Estimated by a model fitted to DFT

| Formula | Symmetry | Case | Method | Remark | Result |
|---|---|---|---|---|---|
| ZB AsGa | - | S at the As position adjacent to Ta at the Ga position | ML-estimated HSE06 | - | binding energy (positive if they attract) (between neutral defects) 0.38 eV |
| zinc-blende InP | F-43m | Mn on In's site next to Te on P's site | ML-HSE06 | shallow levels aren't counted | transition level below conduction band (+1/0) 1.18 eV |
| cubic O3Sc2 | Ia-3, #206 | Ge at the Sc position adjacent to interstitial Cr | estimated HSE06 | - | binding energy (positive if they attract) (Fermi level at the conduction band's bottom) 1.11 eV |
| monoclinic O2Zr | - | Mn at the Zr position adjacent to an O interstitial | ML-HSE06 | shallow levels aren't counted | transition level above valence band (-1/-3) 2.67 eV |
| β-Ga2O3 | C2/m, #12 | Se at the O position adjacent to interstitial K | ML-predicted HSE06 | shallow levels aren't counted | transition level above valence band (+5/+3) 0.41 eV |
| diamond-cubic Ge | - | substitutional Zn impurity adjacent to interstitial Fe | surrogate HSE06 | - | binding energy (positive if they attract) (Fermi level at mid-gap) 0.82 eV |
| o-HfO2 | Pca21, #29 | Ta at the Hf position adjacent to interstitial N | ML-predicted HSE06 | shallow levels aren't counted | transition level above valence band (0/-1) 4.77 eV |
| hexagonal GaN | - | Ga interstitial adjacent to a Ga interstitial | ML-HSE06 | - | binding energy (positive if they attract) (Ga_i(+2) + Ga_i(+3) → Ga_i–Ga_i(+5)) -2.14 eV |
| h-BN | P63/mmc | F on N's site next to Sn on B's site | ML-predicted HSE06 | shallow levels aren't counted | transition level below conduction band (+1/0) 1.64 eV |
| cubic GaP | - | Na at the Ga position adjacent to Sn at the Ga position | ML-predicted HSE06 | - | binding energy (positive if they attract) (Fermi level at the conduction band's bottom) 0.67 eV |
| 4H-CSi | P63mc, #186 | Cl at the C position adjacent to O at the C position | ML-HSE06 | - | binding energy (positive if they attract) (Cl_C(0) + O_C(0) → Cl_C–O_C(0)) 1.25 eV |
| rutile O2Sn | - | Be at the Sn position adjacent to Li at the Sn position | estimated HSE06 | - | binding energy (positive if they attract) (Be_Sn(-1) + Li_Sn(-1) → Be_Sn–Li_Sn(-2)) 1.1 eV |
| cubic BAs | F-43m | Cd on B's site next to Si on B's site | estimated HSE06 | shallow levels aren't counted | transition level above valence band (+1/0) 0.14 eV |
| cubic TeZn | F-43m, #216 | Li at the Zn position adjacent to interstitial H | estimated HSE06 | - | binding energy (positive if they attract) (Li_Zn(-1) + H_i(-1) → Li_Zn–H_i(-2)) -0.29 eV |
| rock-salt NTi | - | V_{Ti}-mediated S_{Ti} diffusion | surrogate r²SCAN | - | migration barrier 3.57 eV |
| rhombohedral AlLaO3 | R-3c, #167 | Si at the Al position adjacent to interstitial C | ML-HSE06 | - | binding energy (positive if they attract) (between neutral defects) 1.98 eV |
| θ-Al2O3 | C2/m | Ga on Al's site next to interstitial Ni | ML-estimated HSE06 | shallow levels aren't counted | transition level below conduction band (+2/+1) 4.4 eV |
| zircon-type HfO4Si | - | B at the Si position adjacent to Sn at the Hf position | ML-HSE06 | - | binding energy (positive if they attract) (B_Si(-1) + Sn_Hf(0) → B_Si–Sn_Hf(-1)) 0.16 eV |
| diamond cubic Si | Fd-3m | interstitial Li next to interstitial vanadium (V, which isn't a vacancy) | ML-predicted HSE06 | shallow levels aren't counted | transition level above valence band (+1/0) 0.89 eV |
| BeO | P63mc | Zr migration by the vacancy mechanism, wurtzite, on Be's site, paired with a vacancy of Be, charge 0 | ML-r²SCAN | - | migration barrier 2.53 eV |
| β-N4Si3 | - | diffusion of interstitial Ge, 2- charge state | ML-predicted r²SCAN | - | migration barrier 0.36 eV |
| AlAs | F-43m | Ni migration by the interstitial mechanism, zinc-blende, charge +1 | ML-estimated HSE06 | - | migration barrier 0.36 eV |
| 2H-AlN | - | Ti at the Al position adjacent to interstitial Li | surrogate HSE06 | shallow levels aren't counted | transition level above valence band (0/-1) 5.52 eV |
| α-quartz GeO2 | - | C at the Ge position adjacent to Na at the Ge position | estimated HSE06 | - | binding energy (positive if they attract) (C_Ge(0) + Na_Ge(-1) → C_Ge–Na_Ge(-1)) 1.52 eV |